{"compound": "KAcBe2H8", "space_group": "P-3", "method": "ML-DFT (r2SCAN)", "electron band mass [m₀]": 1.27}
{"compound": "C3H5N3O", "space_group": "P21/c", "method": "ML-r2SCAN+rVV10", "electron band mass [m₀]": 4.6}
{"compound": "Ag2Tl2PaS4", "space_group": "C2/m", "method": "ML-DFT (r2SCAN)", "electron band mass [m₀]": 1.24}
{"compound": "HgGa2Br6", "space_group": "C2/c", "method": "ML-r2SCAN+rVV10", "electron band mass [m₀]": 1.00}
{"compound": "PuOCl4", "space_group": "I4/m", "method": "ML-r2SCAN+rVV10", "electron band mass [m₀]": 12.7}
{"compound": "CuMnV4O12", "space_group": "C2", "method": "ML-r2SCAN+U", "electron band mass [m₀]": 7.8}
{"compound": "CsRbPb2As2", "space_group": "P2_1/m", "method": "ML-r2SCAN+rVV10", "electron band mass [m₀]": 0.39}
{"compound": "C24H18N6", "space_group": "P-1", "method": "ML-DFT (r2SCAN)", "electron band mass [m₀]": 3.5}
{"compound": "Ag8Zn16GaAl7O32", "space_group": "I-42m", "method": "ML-DFT (r2SCAN)", "electron band mass [m₀]": 0.34}
{"compound": "W10H8I2F2O2Pb", "space_group": "C2/c", "method": "ML-r2SCAN+rVV10", "electron band mass [m₀]": 2.10}
{"compound": "La6TiGe2S14", "space_group": "P-1", "method": "ML-DFT (r2SCAN)", "electron band mass [m₀]": 3.7}
{"compound": "LiLa2HS3", "space_group": "Immm", "method": "ML-DFT (r2SCAN)", "electron band mass [m₀]": 0.49}
{"compound": "Zn7Ti5O18", "space_group": "P1", "method": "ML-r2SCAN+U", "electron band mass [m₀]": 7.3}
{"compound": "NaYbTiO4", "space_group": "Pnma", "method": "ML-DFT (r2SCAN)", "electron band mass [m₀]": 36}
{"compound": "H2MoO4", "space_group": "P2_12_12_1", "method": "ML-r2SCAN+rVV10", "electron band mass [m₀]": 5.0}
{"compound": "Y2AlThN4H", "space_group": "I4/mcm", "method": "ML-DFT (r2SCAN)", "electron band mass [m₀]": 0.89}
{"compound": "Cs3Cd2GeCl9", "space_group": "P-3m1", "method": "ML-r2SCAN+rVV10", "electron band mass [m₀]": 0.33}
{"compound": "Ba4TeSe3", "space_group": "I4/mmm", "method": "ML-r2SCAN+rVV10", "electron band mass [m₀]": 0.41}
{"compound": "KZnFe6TeO15", "space_group": "Pm", "method": "ML-DFT (r2SCAN)", "electron band mass [m₀]": 2.42}
{"compound": "Te2H2SeS2", "space_group": "P-1", "method": "ML-r2SCAN+rVV10", "electron band mass [m₀]": 0.36}
{"compound": "SnP4Mg7", "space_group": "P-3m1", "method": "ML-r2SCAN+rVV10", "electron band mass [m₀]": 0.32}
{"compound": "TiFeRhAl", "space_group": "F-43m", "method": "ML-DFT (r2SCAN)", "electron band mass [m₀]": 0.91}
{"compound": "CaMnNa2Cl6", "space_group": "R-3", "method": "ML-r2SCAN+U+rVV10", "electron band mass [m₀]": 7.3}
{"compound": "Ba6Ca11Ga2O26", "space_group": "P-3m1", "method": "ML-r2SCAN+U", "electron band mass [m₀]": 1.28}